ML estimates for materials that may not exist (not simulated directly)

Fe3Si on amorphous HfO2 with 4.5 O/nm² between them by ML-r²SCAN (remark: a learned potential made the glass) => work per unit area to separate the interface without relaxation 2.89 J m⁻²
crystalline Ti$_3$Hf gate on HfO$_2$, with 2 interfacial O atoms per nm² by ML-r²SCAN (remark: a learned potential made the glass) => work per unit area to separate the interface without relaxation 4.20 J m⁻²
NiZn on amorphous ZrO2 by ML-r²SCAN (remark: a learned potential made the glass) => work per unit area to separate the interface without relaxation 1.19 J m⁻²
Co$_3$Bi gate on Al$_2$O$_3$ by ML-r²SCAN (remark: a learned potential made the glass) => work per unit area to separate the interface without relaxation 0.15 J m⁻²
Ti3Cu on amorphous Al2O3 by ML-r²SCAN (remark: a learned potential made the glass) => work per unit area to separate the interface without relaxation 3.44 J m⁻²
crystalline Mn gate on ZrO$_2$, with 7 interfacial O atoms per nm² by ML-r²SCAN (remark: a learned potential made the glass) => work per unit area to separate the interface without relaxation 2.62 J m⁻²
HfFe gate on Al$_2$O$_3$ by ML-r²SCAN (remark: a learned potential made the glass) => work per unit area to separate the interface without relaxation 3.23 J m⁻²
ZnW gate on HfO$_2$ by ML-r²SCAN (remark: a learned potential made the glass) => work per unit area to separate the interface without relaxation 1.23 J m⁻²
Al$_3$Sr gate on HfO$_2$ by ML-r²SCAN (remark: a learned potential made the glass) => work per unit area to separate the interface without relaxation 1.93 J m⁻²
ZrIr gate on Al$_2$O$_3$ by ML-r²SCAN (remark: a learned potential made the glass) => work per unit area to separate the interface without relaxation 3.04 J m⁻²
largely disordered Mo$_3$Pd gate on HfO$_2$, with 7 interfacial O atoms per nm² by ML-r²SCAN (remark: a learned potential made the glass) => work per unit area to separate the interface without relaxation 2.60 J m⁻²
OsFe gate on HfO$_2$ by ML-r²SCAN (remark: a learned potential made the glass) => work per unit area to separate the interface without relaxation 2.39 J m⁻²
Ta3Ru on amorphous ZrO2 by ML-r²SCAN (remark: a learned potential made the glass) => work per unit area to separate the interface without relaxation 3.58 J m⁻²
crystalline Os on amorphous ZrO2 by ML-r²SCAN (remark: a learned potential made the glass) => work per unit area to separate the interface without relaxation 1.74 J m⁻²
largely disordered HfSr on amorphous HfO2 by ML-r²SCAN (remark: a learned potential made the glass) => work per unit area to separate the interface without relaxation 3.42 J m⁻²
Sb3Pt on amorphous HfO2 by ML-r²SCAN (remark: a learned potential made the glass) => work per unit area to separate the interface without relaxation 0.27 J m⁻²
crystalline TaTc on amorphous Al2O3 by ML-r²SCAN (remark: a learned potential made the glass) => work per unit area to separate the interface without relaxation 2.78 J m⁻²
Ni$_3$Ti gate on HfO$_2$ by ML-r²SCAN (remark: a learned potential made the glass) => work per unit area to separate the interface without relaxation 2.74 J m⁻²
crystalline Fe gate on ZrO$_2$, with 2 interfacial O atoms per nm² by ML-r²SCAN (remark: a learned potential made the glass) => work per unit area to separate the interface without relaxation 2.43 J m⁻²
NbTc gate on HfSiO$_4$ by ML-r²SCAN (remark: a learned potential made the glass) => work per unit area to separate the interface without relaxation 1.94 J m⁻²
Rh$_3$Al gate on HfO$_2$, with 4.5 interfacial O atoms per nm² by ML-r²SCAN (remark: a learned potential made the glass) => work per unit area to separate the interface without relaxation 3.07 J m⁻²
crystalline HfN on amorphous HfO2 by ML-r²SCAN (remark: a learned potential made the glass) => work per unit area to separate the interface without relaxation 2.78 J m⁻²
Bi3Nb on amorphous HfSiO4 with 4.5 O/nm² between them by ML-r²SCAN (remark: a learned potential made the glass) => work per unit area to separate the interface without relaxation 1.22 J m⁻²